Calculated results with some random noise added

[approximate HSE06] monoclinic HfO2, Nb_Hf-V_O complex: defect-pair binding energy for Nb_Hf(0) + v_O(+1) → Nb_Hf–v_O(+1) = 0.78 eV